Crystal, Symmetry, Theory, Poisson's ratio (μ)
Ca8Y4Sn3SbO4, C2, ML-r²SCAN, 0.230